These calculated values have been blurred a little, so none is exact

According to approximate HSE06, the Al_Hf-V_O pair in monoclinic HfO2 (P21/c) has a -1/-2 level relative to the VBM of 5.44 eV.